Rough figures, taken from calculations and perturbed at random.

Applied to a vacancy on the oxygen sublattice (V_O) in cubic scandia (Ia-3, #206), approximate hybrid DFT (HSE06) gives the trap depth E_c − E_t (2+/+) as about 2.09 eV.
The trap depth E_c − E_t (-/2-) for the gallium–aluminum complex (Ga_Si–Al_Si) in α-quartz silica (P3_221, #154), according to approximate hybrid DFT (HSE06), is about 4.67 eV.
Here the trap depth E_c − E_t (+/0) for the vacancy–nitrogen complex (V_O–N_O) in cuprite (copper(I) oxide) (remark: at or just beyond a band edge in HSE06) is given by approximate hybrid DFT (HSE06) as 2.04 eV.
The predicted trap depth E_c − E_t (2+/+) for the chlorine–boron complex (Cl_C–B_Si) in 4H-silicon carbide, using approximate hybrid DFT (HSE06), is 0.9 eV.
Next is the vacancy–yttrium complex (V_Al–Y_Al) in α-aluminum oxide (remark: the host may rearrange around Y_Al–v_Al(+3); Y_Al–v_Al(+2) can rearrange into a lower defect; the host may rearrange around Y_Al–v_Al(+2); Y_Al–v_Al can rearrange into a lower defect), where approximate hybrid DFT (HSE06) puts the trap depth E_c − E_t (3+/2+) at 7.62 eV.
Applied to Be on Si's site next to Mg on Si's site in 4H-SiC (P63mc), approximate hybrid DFT (HSE06) gives the trap depth E_c − E_t (2-/3-) as about 1.68 eV.
Applied to Be on Ga's site next to a vacancy of Ga in CuAu-I ordered InGaAs2 (P-4m2, an ordered alloy) (remark: Be_Ga–v_Ga(-1) can rearrange into a lower defect; Be_Ga–v_Ga can rearrange into a lower defect), approximate hybrid DFT (HSE06) gives the trap depth E_c − E_t (-/2-) as about 0.73 eV.
The approximate hybrid DFT (HSE06) functional places the trap depth E_c − E_t (+/0) for Mg vacancy in MgO (Fm-3m) at 6.5 eV.
System: Ge on Zr's site next to La on Zr's site in monoclinic ZrO2 (P21/c); functional: approximate hybrid DFT (HSE06); trap depth E_c − E_t (-/3-): about 1.17 eV.
